Surrogate-model predictions

According to ML-estimated r2SCAN+rVV10, the tetragonal MnPd(110)/TiSi$_{2}$(001) [Fddd] interface has a work of separation of 3.31 J/m². According to ML-estimated r2SCAN+rVV10, the cubic Ba$_{3}$SnO(100)/cubic Ir$_{3}$Ge$_{7}$(100) interface has a work of separation of 1.93 J/m². At the ML-estimated r2SCAN+rVV10 level, P63/mmc NbSe2(0001) on P63/mmc AgAlO2(10-10) (remark: this method failed a lab check: work of separation) shows a work of separation of 0.41 J/m². According to ML-estimated r2SCAN+rVV10, Fm-3m Al(111) on Pm-3m YMg(100) has a work of separation of 2.41 J/m².